Approximate values: calculated results with some random noise added.

The approximate HSE06 data give the transition level below conduction band (0/-1) for Sc on Si's site next to Si on C's site in 4H-SiC (P63mc) as about 0.97 eV.
The approximate r²SCAN functional places the segregation energy (from the interior of Ge) for interstitial oxygen at the interface of germanium grown on (001)-oriented silicon (impurity sheet density 0.84×10¹⁴ cm⁻²) (remark: a nearly equal site gives another shift) at -1.7 eV.
Q: What is the approximate r²SCAN energy relative to the main interface site (in place of N, in the second atomic layer of GaN) for Sb replacing N at the interface between AlN and the GaN(0001) substrate (impurity sheet density 2.85×10¹⁴ cm⁻²)? A: about 0.02 eV.
Within the approximate r²SCAN approximation, the transition level above valence band (0/-1) for O at the N position paired with Zr at the Al position in w-AlN takes the value 4.19 eV.
